Predictions of a model fitted to DFT for possibly hypothetical materials (not calculations):

We ran ML-DFT (r2SCAN) on SiTaScO<sub>x</sub> glass (Si:Ta:Sc = 76:18:6) (remark: a learned potential made the glass) and found that its formation energy is -2.96 eV per atom.

When gallium aluminum scandium oxide glass (Al/(Ga+Al+Sc) = 0.3, Sc/(Ga+Al+Sc) = 0.04) is calculated with ML-DFT (r2SCAN) (remark: a learned potential made the glass), the formation energy is -2.56 eV per atom.